Surrogate-model predictions

{"compound": "C", "space_group": "Fd-3m", "system": "S on C's site next to interstitial Ni", "method": "ML-predicted HSE06 hybrid DFT", "binding energy Eb for p-type limit, EF = Ev (energy released on pairing) [eV]": -2.12}
{"compound": "ZnGaInO4", "space_group": "#10", "system": "complex of a Sn-on-Ga substitution and the H interstitial, ordered arrangement of the alloy atoms", "method": "surrogate HSE06 hybrid DFT", "binding energy Eb for neutral defects (energy released on pairing) [eV]": -0.36}
{"compound": "c-BN", "system": "complex of a Na-on-B substitution and a P-on-B substitution", "method": "ML-HSE06 hybrid DFT", "binding energy Eb for Na_B[2-] + P_B[0] -> (Na_B–P_B)[2-] (energy released on pairing) [eV]": 0.85}
{"compound": "4H-SiC", "system": "complex of a vanadium-on-Si substitution and a vanadium-on-Si substitution", "method": "ML-predicted HSE06 hybrid DFT", "binding energy Eb for neutral defects (energy released on pairing) [eV]": 0.48}
{"compound": "wurtzite GaN", "space_group": "#186", "system": "complex of a B-on-Ga substitution and the O interstitial", "method": "ML-predicted HSE06 hybrid DFT", "binding energy Eb for neutral defects (energy released on pairing) [eV]": 0.92}
{"compound": "baddeleyite-type HfO2", "system": "complex of a F-on-O substitution and a Nb-on-Hf substitution", "method": "surrogate HSE06 hybrid DFT", "remark": "shallow levels aren't counted", "charge-state transition level (2+/+) referenced to the VBM [eV]": 3.39}
{"compound": "cubic Y2O3", "system": "complex of an In-on-Y substitution and an In-on-Y substitution", "method": "surrogate HSE06 hybrid DFT", "remark": "shallow levels aren't counted", "charge-state transition level (0/2-) referenced to the VBM [eV]": 5.21}
{"compound": "alpha-Al2O3", "system": "complex of a Zn-on-Al substitution and the N interstitial", "method": "estimated HSE06 hybrid DFT", "binding energy Eb for EF = Ev + Eg/2 (energy released on pairing) [eV]": -0.19}
{"compound": "diamond cubic Si", "system": "complex of the Cu interstitial and the Fe interstitial", "method": "ML-predicted HSE06 hybrid DFT", "binding energy Eb for Cu_i[0] + Fe_i[0] -> (Cu_i–Fe_i)[0] (energy released on pairing) [eV]": 0.42}
{"compound": "ordered Hf0.5Zr0.5O2", "space_group": "#7", "system": "complex of a Ba-on-Hf substitution and an O interstitial, ordered arrangement of the alloy atoms", "method": "ML-predicted HSE06 hybrid DFT", "binding energy Eb for EF = Ev + Eg/2 (energy released on pairing) [eV]": 0.37}
{"compound": "beta-Ga2O3", "space_group": "C2/m", "system": "Lu on Ga's site next to Sb on Ga's site", "method": "ML-predicted HSE06 hybrid DFT", "binding energy Eb for neutral defects (energy released on pairing) [eV]": 0.11}
{"compound": "β-Si3N4", "space_group": "P63/m", "system": "La on Si's site next to Y on Si's site", "method": "ML-estimated HSE06 hybrid DFT", "binding energy Eb for La_Si[0] + Y_Si[0] -> (La_Si–Y_Si)[0] (energy released on pairing) [eV]": 0.81}